Calculated results with some random noise added

| Formula | Space group | System | Theory | Remark | Result |
|---|---|---|---|---|---|
| HfZrO4 | Pc | As migration by the interstitial mechanism, ordered ferroelectric, charge +5 | approximate r2SCAN | - | migration energy barrier along the [1 0 0] direction 2.96 eV |
| aluminum arsenide | - | vacancy-oxygen pair (VAl–OAs) | approximate HSE06 | v_Al can rearrange into a lower defect | binding energy of the complex (positive means attraction) for O_As⁺ + V_Al⁻ -> (O_As-V_Al)⁰ 1.91 eV |
| gallium(III) nitride | - | Co_i migration, 1+ charge state, unpaired electrons: 2 | approximate r2SCAN | - | migration energy in the (0 0 1) plane 0.47 eV |
| aluminum nitride | - | zinc-zinc pair (ZnAl–ZnAl) | approximate HSE06 | - | binding energy of the complex (positive means attraction) for Zn_Al⁻ + Zn_Al⁻ -> (Zn_Al-Zn_Al)²⁻ -0.51 eV |
| baddeleyite-type hafnium dioxide | - | strontium-fluorine pair (SrHf–FO) | approximate HSE06 | the host may rearrange around F_O–Sr_Hf(+2); a lower state of F_O–Sr_Hf(+2) may be missing; the host may rearrange around Sr_Hf(+1) | binding energy of the complex (positive means attraction) for F_O⁺ + Sr_Hf⁺ -> (F_O-Sr_Hf)²⁺ -0.02 eV |
| α-aluminium oxide | - | oxygen-hafnium pair (O_i–Hf_Al) | approximate HSE06 | the host may rearrange around Hf_Al–O_i(-2); the host may rearrange around Hf_Al–O_i(-3); at or just beyond a band edge in HSE06 | trap level Et − Ev (2-/3-) 8.06 eV |
| CaF2 | Fm-3m | Co migration by the interstitial mechanism, fluorite-type, charge +2, unpaired electrons: 3 | approximate HSE06 | By the program's test, r2SCAN's top is a crossing of two electronic states, and not a smooth saddle | energy barrier for three-dimensional migration 2.49 eV |
| gallium(III) arsenide | - | zinc-gallium pair (ZnGa–GaAs) | approximate HSE06 | - | binding energy of the complex (positive means attraction) for Ga_As⁰ + Zn_Ga⁻ -> (Ga_As-Zn_Ga)⁻ 0.37 eV |
| β-silicon nitride | P63/m, #176 | Hf_i migration, 2+ charge state, unpaired electrons: 2 | approximate HSE06 | - | migration energy barrier along the [0 0 1] direction 0.37 eV |
| 4H-silicon carbide | - | vacancy-chlorine pair (VSi–ClC) | approximate HSE06 | v_Si can rearrange into a lower defect | binding energy of the complex (positive means attraction) for neutral pair from neutral constituents 7.69 eV |
| diamond cubic Si | Fd-3m | Bi on Si's site next to Se on Si's site | approximate HSE06 | - | binding energy of the complex (positive means attraction) for Bi_Si⁰ + Se_Si⁰ -> (Bi_Si-Se_Si)⁰ 0.6 eV |
| alpha-quartz silicon dioxide | P3221, #154 | hydrogen-fluorine pair (H_i–F_i) | approximate HSE06 | F_i can rearrange into a lower defect | binding energy of the complex (positive means attraction) for neutral pair from neutral constituents 5.93 eV |